Machine-learning estimates, not calculations

When a nearest-neighbor pair of a nitrogen interstitial and an extra, interstitial iron atom in zinc-blende GaP (F-43m) is calculated with estimated HSE06, the binding energy (positive if they attract) (Fermi level at the valence band's top) is 0.41 eV.

We ran surrogate HSE06 on Re on Hf's site next to a vacancy of O in monoclinic HfO2 and found that its pair binding energy (Re_Hf(+3) + v_O(+2) → Re_Hf–v_O(+5)) is -1.35 eV.

We ran estimated HSE06 on the nearest-neighbour pair of one Cu atom in an interstitial position and a single O interstitial in corundum (Al2O3) and found that its energy released by the reaction Cu_i(+2) + O_i(+1) → Cu_i–O_i(+3) is -0.05 eV.

We ran ML-estimated r2SCAN on Ta in interstitial configuration [+5] in HfZrO4 (Pc) (ordered ferroelectric) and found that its rate-limiting migration barrier is 2.51 eV.

We ran ML-estimated HSE06 on Sn in place of one Ga atom next to Y at a Ga site in wurtzite GaN and found that its fixed-charge binding energy for Sn_Ga(+1) + Y_Ga(0) → Sn_Ga–Y_Ga(+1) is -0.03 eV.

When the C-on-Zr substitution immediately neighbouring Ca occupying one Zr site in zircon, ZrSiO4 is calculated with ML-HSE06 (remark: shallow levels aren't counted), the thermodynamic charge transition level (-2/-4) from the valence band is 5.37 eV.

We ran ML-estimated r2SCAN on substitutional C on the Ga sublattice diffusing with a Ga vacancy [-2] in Ga2O3 (β-phase) and found that its migration barrier is 3.03 eV.

When F on O's site next to interstitial N in hafnon, HfSiO4 is calculated with estimated HSE06, the binding energy evaluated at the conduction band's bottom is 0.16 eV.

When a complex of Sb occupying one In site and the As-on-O substitution at nearest-neighbour separation in bixbyite In2O3 is calculated with surrogate HSE06, the binding energy (positive if they attract) (As_O(+3) + Sb_In(+2) → As_O–Sb_In(+5)) is -1.55 eV.

When the 1NN complex of the Ti-on-Al substitution with the Lu_Al substitutional defect in wurtzite AlN is calculated with ML-predicted HSE06 (remark: shallow levels aren't counted), the transition level above valence band (0/-1) is 4.81 eV.

When Pd migration by the interstitial mechanism in GeO2 (P42/mnm) (rutile, charge +3) is calculated with estimated r2SCAN, the migration barrier is 1.01 eV.

When a Zn atom occupying a Si site paired with an extra, interstitial Cu atom in α-quartz SiO2 is calculated with ML-HSE06, the energy gain upon Zn_Si(-2) + Cu_i(-1) → Zn_Si–Cu_i(-3) is -0.28 eV.